Neural-network predictions for known or invented materials

ML-r2SCAN meta-GGA run on amorphous Fe43Ni39B18 (remark: a learned potential made the glass) finished: E_form = 0.0 eV atom⁻¹